Neural-network predictions for materials that may not exist

MgSO4·H2O [P-1, No. 2]
functional: ML-r2SCAN
hole mass: 7.2 m_e

CaCs3Ge2I9 [P-3m1, No. 164]
functional: ML-r2SCAN+rVV10
hole mass: 0.64 m_e

O9Si2Ti4 [Cc, No. 9]
functional: ML-r2SCAN+U
hole mass: 12.4 m_e

CoI10Y6 [P-1, No. 2]
functional: ML-r2SCAN+rVV10
hole mass: 2.37 m_e

CaLa2Cr2Si4N14 [C2/c]
functional: ML-r2SCAN+U
hole mass: 3.23 m_e

Cl9Ho5I6 [Pmc21, No. 26]
functional: ML-r2SCAN+rVV10
hole mass: 1.86 m_e

Cd4Zn12Se15 [I-43m]
functional: ML-r2SCAN+rVV10
hole mass: 0.89 m_e

CrMoSe4 [P-6m2, No. 187]
functional: ML-r2SCAN+rVV10
hole mass: 1.42 m_e

I4InLiMn [P21/m, No. 11]
functional: ML-r2SCAN+rVV10
hole mass: 1.15 m_e

Hf2PSb3Zn2 [C2, No. 5]
functional: ML-r2SCAN
hole mass: 0.38 m_e

EuNa2O6Re [Pnn2, No. 34]
functional: ML-r2SCAN
hole mass: 9.8 m_e

HgO6V2 [P-31m, No. 162]
functional: ML-r2SCAN+rVV10, averaged at 300 K
mean hole mass: 1.02 mₑ

Cs2I6RbTl [Fm-3m, No. 225]
functional: ML-r2SCAN
hole mass: 1.34 m_e

Ca3Ga2O6 [I4/mmm, No. 139]
functional: ML-r2SCAN
hole mass: 1.12 m_e

V(C4O4)F·2H2O [P21/c, No. 14]
functional: ML-r2SCAN+U+rVV10
hole mass: 7.0 m_e

AmNaO8S2 [P-1, No. 2]
functional: ML-r2SCAN
hole mass: 20.3 m_e

O24P6TeTi4 [R-3, No. 148]
functional: ML-r2SCAN
hole mass: 13.2 m_e

Mn16NiO22Ti [I4/mcm, No. 140]
functional: ML-r2SCAN+U
hole mass: 4.0 m_e

C24H16Ta3N4O9 [C2, No. 5]
functional: ML-r2SCAN+rVV10
hole mass: 11.6 m_e

Ba3STe2 [P-3m1, No. 164]
functional: ML-r2SCAN+rVV10
hole mass: 0.77 m_e

GaK4LiO4 [Pbca, No. 61]
functional: ML-r2SCAN
hole mass: 21.6 m_e

Ca7N9Si2Ta [P21/m, No. 11]
functional: ML-r2SCAN
hole mass: 1.88 m_e

Ca8Zn4Hf5Si3O28 [P1]
functional: ML-r2SCAN
hole mass: 4.6 m_e

MgUSe4 [C2/m]
functional: ML-r2SCAN+rVV10
hole mass: 1.26 m_e